tetragonal Al1 B2 Fe1 Sc2 Ti4 [P4/mmm, no. 123]; ML-r2SCAN; net magnetization: 0.003 Bohr magnetons per atom